Estimated by a model fitted to DFT

Within ML-predicted HSE06, migration of the Sn_{C}–V_{C} pair in SiC (silicon carbide) [F-43m] (3C, +1 charge state) is found to have a migration barrier of 7.34 eV.